| Compound | Symmetry | Functional | Transverse sound speed [km/s] |
|---|---|---|---|
| W₃Au₇ | #229 | ML-r2SCAN | 1.47 |